{"compound": "single-layer HfSe2/Mo(110)", "method": "ML-r2SCAN+rVV10", "unrelaxed work of separation [J/m²]": 1.57}
{"compound": "single-layer WSe2/Ni(100)", "method": "ML-r2SCAN+rVV10", "unrelaxed work of separation [J/m²]": 1.25}
{"compound": "single-layer α-In2Se3 (octahedral In down)/Al(100)", "method": "ML-r2SCAN+rVV10", "unrelaxed work of separation [J/m²]": 4.03}
{"compound": "single-layer BiOI/ZrSiTe", "method": "ML-r2SCAN+rVV10", "unrelaxed work of separation [J/m²]": 0.22}
{"compound": "single-layer SnO/ZrSiS", "method": "ML-r2SCAN+rVV10", "unrelaxed work of separation [J/m²]": 0.26}
{"compound": "single-layer HfS2/Sb(01-12)", "method": "ML-r2SCAN+rVV10", "unrelaxed work of separation [J/m²]": 0.34}
{"compound": "monolayer WSe2 on NbC(100)", "method": "ML-r2SCAN+rVV10", "unrelaxed work of separation [J/m²]": 0.57}
{"compound": "monolayer GeS on Nb(110)", "method": "ML-r2SCAN+rVV10", "unrelaxed work of separation [J/m²]": 4.92}